Surrogate-model predictions for materials that may not exist (not calculations).

[ML-r²SCAN] amorphous Zr92Sr8 oxynitride with 27% N (remark: a learned potential made the glass): static relative permittivity = 25.7
[ML-r²SCAN] amorphous Si0.6Al0.2Na0.11Ge0.09Ox (remark: a learned potential made the glass): static relative permittivity = 5.05
[ML-r²SCAN] amorphous Al oxynitride with 14% N (remark: a learned potential made the glass): static relative permittivity = 8.8
[ML-r²SCAN] amorphous Zr0.45Hf0.23Ta0.19Sc0.13Ox (remark: a learned potential made the glass): static relative permittivity = 21.6
[ML-r²SCAN] amorphous Ti0.53B0.31Ta0.16Ox (remark: a learned potential made the glass): static relative permittivity = 17.1
[ML-r²SCAN] amorphous Ta64Fe36 oxide (remark: a learned potential made the glass): static relative permittivity = 18.0
[ML-r²SCAN] amorphous Hf0.45Al0.38Si0.17Ox (remark: a learned potential made the glass): static relative permittivity = 12.0
[ML-r²SCAN] amorphous Al0.53La0.32Hf0.15Ox (remark: a learned potential made the glass): static relative permittivity = 15.6
[ML-r²SCAN] amorphous Hf84Na16 oxide (remark: a learned potential made the glass): static relative permittivity = 17.5
[ML-r²SCAN] amorphous AlTaSiOx (Al:Ta:Si = 83:12:5) (remark: a learned potential made the glass): static relative permittivity = 9.4
[ML-r²SCAN] amorphous NbSiTiOx (Nb:Si:Ti = 84:10:6) (remark: a learned potential made the glass): static relative permittivity = 20.9
[ML-r²SCAN] amorphous La0.48Al0.44Zr0.08Ox (remark: a learned potential made the glass): static relative permittivity = 18.1
[ML-r²SCAN] amorphous Si0.69Al0.17B0.1Ti0.04Ox (remark: a learned potential made the glass): static relative permittivity = 4.37
[ML-r²SCAN] amorphous Hf0.59Ti0.27Y0.14Ox (remark: a learned potential made the glass): static relative permittivity = 21.4
[ML-r²SCAN] amorphous Sn22Se58S20 (remark: a learned potential made the glass): static relative permittivity = 10.7
[ML-r²SCAN] amorphous Sn42Zr32Mg18Zn8 oxide (remark: a learned potential made the glass): static relative permittivity = 16.6